formula & theory & remark & work of separation per unit area [J/m^2] \\
\hline
trigonal CdAs₂O₆(10-11) on a cubic RbBr(100) substrate & ML-r2SCAN+rVV10 & this method failed a lab check & 0.4 \\
cubic Ta₃Al₂C(100) on a β-BaO₂H₂(001) substrate & ML-r2SCAN+rVV10 & this method failed a lab check & 1.7 \\
Fm-3m CsF(100) on P4/nmm LaOF(101) & ML-r2SCAN+rVV10 & this method failed a lab check & 0.5 \\
tetragonal Rb₂CaH₄(001) on an α-BaCu₂Se₂(101) substrate & ML-r2SCAN+rVV10 & this method failed a lab check & 0.7 \\